Wherever a method is named below, the value is a machine-learned estimate of what it would give, not a calculation or measurement. Some random noise has been added.

Based on ML-estimated HSE06, the pairwise binding energy for SiGe, ordered as zinc blende (the real alloy is random) containing vanadium occupying one Ge site and vanadium at a site normally held by Ge as nearest neighbours (remark: all defects neutral) is estimated at about 0.2 eV.
For As occupying one Si site sitting between the Zr5Ge3 (Mn5Si3 type) film and the Si(001) surface (remark: an idealized interface), ML-estimated r2SCAN gives the interfacial segregation energy as about -1.0 eV.
We report the ML-estimated r2SCAN work of separation (relaxed separated slabs minus the joined interface, per unit area, with the impurity on its preferred side) for the Ni(001)/LiTaO3(11-20) (lithium niobate structure) boundary decorated with a sheet density of 7.4e14 O atoms per cm² (remark: not checked against measurements) as 0.81 J/m².
Question: For the interface between AgMg(110) and ScB2(10-11) (aluminium diboride structure) containing Cr at a dose of 4.8e14 cm^-2 (remark: this method has passed no lab check, and failed one on pairs that react), what is the work of adhesion (energy per area to part the interface into relaxed surfaces, leaving the impurity where the energy is lower) in ML-estimated r2SCAN+rVV10? Answer: 2.30 J/m2.
The ML-estimated r2SCAN value of the interface segregation energy for an extra Hf atom between lattice sites at the Ge(001) face beneath a layer of amorphous Sc0.9Si0.1O1.55 (remark: an idealized interface; a learned potential made the glass) is -6.4 eV.
When the B_Si substitutional defect at the plane of contact between HfNi2Si2 and Si(001) (remark: an idealized interface) is treated with ML-estimated r2SCAN, the dopant segregation energy is -0.6 eV.
